Y5CoSb2 [Pbam] was studied in ML-r2SCAN+rVV10, where its energy of the lowest plasmon mode equals 14.2 eV.

Within ML-r2SCAN, Ho4PtGa12 [Im-3m] is found to have an energy of the lowest plasmon mode of 14.6 eV.

Within ML-r2SCAN, La2Ni2GeBi [Cmcm] is found to have an energy of the lowest plasmon mode of 13.0 eV.

Within ML-r2SCAN, Ca2Pd4NiSn3 [P-4m2] is found to have an energy of the lowest plasmon mode of 11.9 eV.

YZr16C16 [I4/mmm] was studied in ML-r2SCAN, where its energy of the lowest plasmon mode equals 16.0 eV.

MgNi4Ti12 [Im-3] was studied in ML-r2SCAN, where its energy of the lowest plasmon mode equals 15.4 eV.

SrGaGe [P6_3/mmc] was studied in ML-r2SCAN+rVV10, where its energy of the lowest plasmon mode equals 12.9 eV.

Ge2IrCu [I-4m2] was studied in ML-r2SCAN, where its energy of the lowest plasmon mode equals 18.9 eV.

Within ML-r2SCAN, Hf2ZrP4Au [I4/mmm] is found to have an energy of the lowest plasmon mode of 18.8 eV.

Within ML-r2SCAN, YRuSn3 [Cmmm] is found to have an energy of the lowest plasmon mode of 14.4 eV.

Er3HfMn8Al10 [Pm] was studied in ML-r2SCAN, where its energy of the lowest plasmon mode equals 16.1 eV.

Si6NiGe2Rh4Au2 [Amm2] was studied in ML-r2SCAN, where its energy of the lowest plasmon mode equals 19.7 eV.

Mg2W2Ag3 [C2/m] was studied in ML-r2SCAN, where its energy of the lowest plasmon mode equals 12.0 eV.

Sr5Ru2In [I4/mcm] was studied in ML-r2SCAN, where its energy of the lowest plasmon mode equals 8.5 eV.

Within ML-r2SCAN, HfMoSi4 [C2/m] is found to have an energy of the lowest plasmon mode of 20.4 eV.

Ag3Sn5Te6Rh3S2 [R-3m] was studied in ML-r2SCAN, where its energy of the lowest plasmon mode equals 16.3 eV.

WCoNi2 [I4/mmm] was studied in ML-r2SCAN, where its energy of the lowest plasmon mode equals 16.3 eV.

Zr2NbTe4 [C2/m] was studied in ML-r2SCAN+rVV10, where its energy of the lowest plasmon mode equals 18.6 eV.

Within ML-r2SCAN, Mg3Rh3Ag2 [Pmmm] is found to have an energy of the lowest plasmon mode of 12.8 eV.

HfRh5Al4 [P4/mmm] was studied in ML-r2SCAN, where its energy of the lowest plasmon mode equals 20.3 eV.

Within ML-r2SCAN, Sr2Au3Ga [R-3m] is found to have an energy of the lowest plasmon mode of 10.1 eV.

BaZrIr [P4/nmm] was studied in ML-r2SCAN, where its energy of the lowest plasmon mode equals 10.3 eV.

Ca10La6Ga9Au15 [P2_1/c] was studied in ML-r2SCAN, where its energy of the lowest plasmon mode equals 11.5 eV.

CoRhIn4 [R-3m] was studied in ML-r2SCAN, where its energy of the lowest plasmon mode equals 12.3 eV.

Within ML-r2SCAN, La3Ni4O7 [C2/m] is found to have an energy of the lowest plasmon mode of 5.6 eV.

Within ML-r2SCAN, Ca8SnGeSb4 [I4/mmm] is found to have an energy of the lowest plasmon mode of 12.2 eV.

Mn4PtZn [I422] was studied in ML-r2SCAN, where its energy of the lowest plasmon mode equals 14.0 eV.

Hf4Pt5In [P4/mmm] was studied in ML-r2SCAN, where its energy of the lowest plasmon mode equals 12.7 eV.

Within ML-r2SCAN, Ca2Ni6SiB [R-3m] is found to have an energy of the lowest plasmon mode of 13.5 eV.

Within ML-r2SCAN, CaIn5Pb2 [R-3m] is found to have an energy of the lowest plasmon mode of 11.3 eV.

IrAl3Si4 [Pm] was studied in ML-r2SCAN, where its energy of the lowest plasmon mode equals 18.8 eV.

Within ML-r2SCAN, Sc2Ni2Bi [P4/mbm] is found to have an energy of the lowest plasmon mode of 14.6 eV.